Machine-learning estimates, not calculations

[surrogate r²SCAN+rVV10] orthorhombic V3B4(001)/orthorhombic OsAs2(010) (remark: this method failed a lab check: work of separation): work of separation = 3.21 J/m^2
[surrogate r²SCAN+rVV10] Fm-3m Cu(100) on Fm-3m Ag(100): work of separation = 2.7 J/m^2